Estimated by a model fitted to DFT

bixbyite Y2O3, one Ca atom in place of a host Y atom adjacent to a single C atom replacing O by ML-predicted HSE06 (remark: shallow levels aren't counted) → transition level above valence band (+5/+3) 2.5 eV
wurtzite GaN, one Mg atom in place of a host Ga atom directly beside the V_Ga defect by ML-HSE06 (remark: shallow levels aren't counted) → location of ε(0/-1) above the valence band edge 1.25 eV